monoclinic Ga₃AgCa₂(0 2 1) (No. 8)
functional: ML-r2SCAN meta-GGA
specific surface energy: 0.9 J/m2

monoclinic CuKS₂(1 0 2̄) (No. 15)
functional: ML-r2SCAN meta-GGA
specific surface energy: 0.2 J/m2

tetragonal Cr₂Y₃Si₄(1 1 0) (No. 92)
functional: ML-r2SCAN meta-GGA
specific surface energy: 1.5 J/m2

La3Ga4Sc4 (Immm), (100) surface
functional: ML-r2SCAN meta-GGA
specific surface energy: 1.2 J/m2